Predictions of a model fitted to DFT for possibly hypothetical materials (not simulated directly).

ML-r2SCAN+rVV10 gives C13H15BrO3 [P21] an estimated gap slope with log volume of 1.1 eV.